{"formula": "I41/amd YPO4(110) on P-421m BaS3(001)", "xc": "ML-r²SCAN+rVV10 with HSE06 band edges", "hole barrier from YPO₄ into BaS₃ [eV]": -2.5}